Estimates for ideal, clean interfaces

At the surrogate r²SCAN+rVV10 level, a film of kagome CoSn (10$\bar{1}$0) on tetragonal thorium oxyselenide (001) (remark: this method failed a lab check: work of separation) shows an interfacial work of separation of 1.1 J/m^2.

At the surrogate r²SCAN+rVV10 level, a film of hexagonal ZrNi$_{3}$ (10$\bar{1}$0) on cubic LuRh$_{2}$ (100) shows an interfacial work of separation of 3.83 J/m^2.

According to surrogate r²SCAN+rVV10, a film of orthorhombic Cu$_{3}$Sn (100) on monoclinic tantalum ditelluride (20$\bar{1}$) has an interfacial work of separation of 0.79 J/m^2.

At the surrogate r²SCAN+rVV10 level, a film of hexagonal sodium arsenide (0001) on cubic strontium sulfide (100) shows an interfacial work of separation of 0.5 J/m^2.

At the surrogate r²SCAN+rVV10 level, a film of cubic LaPd$_{3}$ (110) on orthorhombic scandium(III) sulfide (001) (remark: this method failed a lab check: work of separation) shows an interfacial work of separation of 1.74 J/m^2.

According to surrogate r²SCAN+rVV10, a film of hexagonal cobalt (0001) on rhombohedral bismuth triiodide (0001) (remark: this method failed a lab check: work of separation) has an interfacial work of separation of 0.86 J/m^2.

According to surrogate r²SCAN+rVV10, a film of tetragonal tin (100) on hexagonal sodium arsenide (0001) (remark: this method failed a lab check: work of separation) has an interfacial work of separation of 0.59 J/m^2.

According to surrogate r²SCAN+rVV10, Pmmn Cu3Ge(100) on Fm-3m Ag(110) has an interfacial work of separation of 2 J/m^2.

At the surrogate r²SCAN+rVV10 level, a film of tetragonal ditungsten boride (101) on tetragonal tantalum dioxide (110) shows an interfacial work of separation of 2.55 J/m^2.

At the surrogate r²SCAN+rVV10 level, a film of C15 MgCu$_{2}$ (100) on cubic MgPd (100) shows an interfacial work of separation of 2.99 J/m^2.

According to surrogate r²SCAN+rVV10, a film of orthorhombic V$_{3}$B$_{4}$ (110) on bcc chromium (110) has an interfacial work of separation of 4.37 J/m^2.

At the surrogate r²SCAN+rVV10 level, MnP-structured nickel germanide (111) covered by lithium (110) (remark: this method has passed no lab check, and failed one on pairs that react) shows an interfacial work of separation of 2.01 J/m^2.